{"formula": "AgPrS2O8", "sg": "P1", "xc": "ML-DFT (r2SCAN)", "distance to the next valence band [eV]": 0.100}
{"formula": "Tm2SrTe4", "sg": "Pnma", "xc": "ML-r2SCAN+rVV10", "distance to the next valence band [eV]": 0.079}
{"formula": "CsSbClF3", "sg": "Pbca", "xc": "ML-DFT (r2SCAN)", "distance to the next valence band [eV]": 0.001}
{"formula": "V2Hf2Na4Ge3S13", "sg": "R3m", "xc": "ML-r2SCAN+rVV10", "distance to the next valence band [eV]": 0.057}
{"formula": "CdMg3Sr2As3I3", "sg": "R-3m", "xc": "ML-r2SCAN+rVV10", "distance to the next valence band [eV]": 0.000}
{"formula": "Si16H16BiLiO20", "sg": "I-4", "xc": "ML-r2SCAN+rVV10", "distance to the next valence band [eV]": 0.112}
{"formula": "MoGa2O6", "sg": "I41/acd", "xc": "ML-DFT (r2SCAN)", "distance to the next valence band [eV]": 0.017}
{"formula": "MoO2F2", "sg": "Pmc21", "xc": "ML-r2SCAN+rVV10", "distance to the next valence band [eV]": 0.071}
{"formula": "Ni3Ge2O6Br2", "sg": "C2/m", "xc": "ML-r2SCAN+rVV10", "distance to the next valence band [eV]": 0.036}
{"formula": "Ga2Cs2TeSe3", "sg": "Cm", "xc": "ML-r2SCAN+rVV10", "distance to the next valence band [eV]": 0.116}
{"formula": "C5H4CuN2O4", "sg": "P21/c", "xc": "ML-r2SCAN+rVV10", "distance to the next valence band [eV]": 0.001}
{"formula": "Pd2Hg2TlLi3F12", "sg": "C2/m", "xc": "ML-r2SCAN+rVV10", "distance to the next valence band [eV]": 0.104}
{"formula": "MoLuO4Br", "sg": "P-1", "xc": "ML-DFT (r2SCAN)", "distance to the next valence band [eV]": 0.532}
{"formula": "Cs2CrO4", "sg": "Pnma", "xc": "ML-DFT (r2SCAN)", "distance to the next valence band [eV]": 0.000}
{"formula": "GaZnRbTe3", "sg": "P1", "xc": "ML-r2SCAN+rVV10", "distance to the next valence band [eV]": 0.071}
{"formula": "MgCdSe2", "sg": "Pna21", "xc": "ML-DFT (r2SCAN)", "distance to the next valence band [eV]": 0.001}
{"formula": "Ca6Sb2AsP", "sg": "P21/c", "xc": "ML-r2SCAN+rVV10", "distance to the next valence band [eV]": 0.004}
{"formula": "Mg3UN4", "sg": "I4/mmm", "xc": "ML-DFT (r2SCAN)", "distance to the next valence band [eV]": 0.260}
{"formula": "CsNa2SbS4", "sg": "I-42m", "xc": "ML-r2SCAN+rVV10", "distance to the next valence band [eV]": 0.001}
{"formula": "Hg6VPa3K4Cl24", "sg": "Cc", "xc": "ML-r2SCAN+rVV10", "distance to the next valence band [eV]": 0.086}
{"formula": "C12H12Sb2N4", "sg": "P21/c", "xc": "ML-r2SCAN+rVV10", "distance to the next valence band [eV]": 0.000}
{"formula": "Ba5As2OSe", "sg": "R3", "xc": "ML-r2SCAN+rVV10", "distance to the next valence band [eV]": 0.006}
{"formula": "Ag3BrCl2", "sg": "Cc", "xc": "ML-r2SCAN+rVV10", "distance to the next valence band [eV]": 0.011}
{"formula": "MgAg2SiSe3O", "sg": "Cm", "xc": "ML-DFT (r2SCAN)", "distance to the next valence band [eV]": 0.292}